compound & method & remark & valence band lineup (SrHfO$_{3}$ measured from Sr$_{0.5}$Ca$_{0.5}$Sn$_{0.25}$Ti$_{0.75}$O$_{3}$) [eV] \\
\hline
SrHfO$_{3}$–Sr$_{0.5}$Ca$_{0.5}$Sn$_{0.25}$Ti$_{0.75}$O$_{3}$ heterointerface on a (001) KTaO$_{3}$ substrate & an ML model of a dielectric-dependent hybrid+SOC & this method failed a lab check & -0.43 \\